Surrogate-model predictions

With surrogate HSE06, we obtain for the nearest-neighbour configuration of P substituting for Si and one Ni atom in an interstitial position in diamond cubic Si [Fd-3m] a binding energy (positive if they attract) (P_Si(+1) + Ni_i(0) → P_Si–Ni_i(+1)) of -0.08 eV.
Calculations on the first-neighbour pair formed by one O atom in an interstitial position and P occupying one Hf site in monoclinic HfO2 with ML-predicted HSE06 yield a complex binding energy, P_Hf(+1) + O_i(0) → P_Hf–O_i(+1) of 0.51 eV.